Properties predicted by machine learning for known or invented materials (not first-principles results)

Within ML-DFT-r2SCAN, the HfSn/InP(001) interface is found to have an interface energy of 0.02 J/m2.

Within ML-DFT-r2SCAN, Ni5Ga3 on Si(110) is found to have an interface energy of 0.22 J/m2.

Within ML-DFT-r2SCAN, TiRe on β-Ga2O3(-201) is found to have an interface energy of -1.08 J/m2.

the Ti5Sn3/β-Ga2O3(010) interface was studied in ML-DFT-r2SCAN, where its interface energy equals -1.51 J/m2.

Within ML-DFT-r2SCAN, La3Se4 on AlN(000-1) is found to have an interface energy of 1.88 J/m2.

Within ML-DFT-r2SCAN, the ZrB12/ZnO(10-10) interface is found to have an interface energy of 0.41 J/m2.

Within ML-DFT-r2SCAN, the MoNi4/GaN(0001) interface is found to have an interface energy of 2.07 J/m2.

the YGa2/Ge(001) interface was studied in ML-DFT-r2SCAN, where its interface energy equals 0.34 J/m2.

Within ML-DFT-r2SCAN, the HfRh/AlP(001) interface is found to have an interface energy of 0.50 J/m2.

Within ML-DFT-r2SCAN, the Ti4P3/SiGe(001) interface is found to have an interface energy of 1.23 J/m2.

CrSi on Ge(110) was studied in ML-DFT-r2SCAN, where its interface energy equals 1.61 J/m2.

the Y2C/GaP(001) interface was studied in ML-DFT-r2SCAN, where its interface energy equals -1.57 J/m2.

the HfW2/c-BN(110) interface was studied in ML-DFT-r2SCAN, where its interface energy equals 3.40 J/m2.

Within ML-DFT-r2SCAN, the AuGa/AlAs(001) interface is found to have an interface energy of 0.71 J/m2.

Within ML-DFT-r2SCAN, the V2AlC/AlSb(110) interface is found to have an interface energy of 1.19 J/m2.

the PdSb/InGaAs2(001) interface was studied in ML-DFT-r2SCAN, where its interface energy equals 0.72 J/m2.

Within ML-DFT-r2SCAN, ZrTe3 on ZnTe(110) is found to have an interface energy of 0.53 J/m2.

Within ML-DFT-r2SCAN, VNi3 on InP(110) is found to have an interface energy of 0.56 J/m2.

Within ML-DFT-r2SCAN, TiAl3 on InGaAs2(110) is found to have an interface energy of 0.98 J/m2.

the La/AlGaAs2(110) interface was studied in ML-DFT-r2SCAN, where its interface energy equals -3.16 J/m2.

the NiSb2/InGaP2(001) interface was studied in ML-DFT-r2SCAN, where its interface energy equals 0.76 J/m2.

Within ML-DFT-r2SCAN, the ZrOs2/GaSb(001) interface is found to have an interface energy of 0.74 J/m2.

Within ML-DFT-r2SCAN, the NbB/O-terminated diamond(001) interface is found to have an interface energy of -3.03 J/m2.

the BeCo/c-BN(001) interface was studied in ML-DFT-r2SCAN, where its interface energy equals 3.30 J/m2.